Estimates for ideal, clean interfaces

We ran surrogate r²SCAN+rVV10 on YGe (001) covered by YGa$_2$ (0001) and found that its W$_{sep}$ is 1.78 J m⁻².
We ran surrogate r²SCAN+rVV10 on Bi$_2$Ir$_2$O$_7$ (100) covered by CoSi$_2$ (110) and found that its W$_{sep}$ is 2.1 J m⁻².
We ran surrogate r²SCAN+rVV10 on V (110) on a HfSiO$_4$ (101) substrate (remark: this method failed a lab check: a work of adhesion's change between two substrates) and found that its W$_{sep}$ is 2.03 J m⁻².
We ran surrogate r²SCAN+rVV10 on FePt (001) covered by Ti$_6$O (10$\bar{1}$0) and found that its W$_{sep}$ is 5.08 J m⁻².
We ran surrogate r²SCAN+rVV10 on CuAu (101) on a BaO-terminated BaSnO$_3$ (001) substrate (remark: this method failed a lab check: a work of adhesion's change between two substrates) and found that its W$_{sep}$ is 0.7 J m⁻².
When Cr (110) on a PtSi (011) substrate is calculated with surrogate r²SCAN+rVV10 (remark: this method has passed no lab check, and failed one on pairs that react), the W$_{sep}$ is 3.21 J m⁻².
When NiB (111) covered by TiB$_2$ (0001) is calculated with surrogate r²SCAN+rVV10, the W$_{sep}$ is 5.43 J m⁻².
We ran surrogate r²SCAN+rVV10 on P4/mmm TiAl(110) on Fm-3m HgF2(110) (remark: this method failed a lab check: work of separation) and found that its W$_{sep}$ is 3.98 J m⁻².